Properties predicted by machine learning for possibly hypothetical materials (not simulated directly):

When the Sr₂Rh₄B (110) surface in I4/mmm is calculated with ML-r2SCAN, the work function is 3.09 eV. When the (11-1) surface of Ba9Zn2Ga3Ir4 in P21/c is calculated with ML-r2SCAN, the work function is 2.25 eV. We ran ML-r2SCAN on the Zr₃N₂ (311) surface in C2/m and found that its work function is 3.02 eV. When the La₃NiIn (20-3) surface in C2/m is calculated with ML-r2SCAN, the work function is 2.93 eV. We ran ML-r2SCAN on the Mn₆Ga₆Cu₅Si₂Rh₈ (001) surface in I4/mmm and found that its work function is 4.35 eV. When the Hf₅TiH₆ (40-1) surface in C2/m is calculated with ML-r2SCAN, the work function is 3.84 eV. When the (001) surface of NaZrSb in P4/nmm is calculated with ML-r2SCAN, the work function is 2.20 eV. When the Pr₂Sn₃ (011) surface in Cmce is calculated with ML-r2SCAN, the work function is 3.74 eV.